Crystal & Space group & System & Method & Surface energy [J/m2] \\
\hline
Rh$_{2}$Ga$_{5}$ & C2/m & (20-1)-oriented surface & ML-r2SCAN+rVV10 & 1.21 \\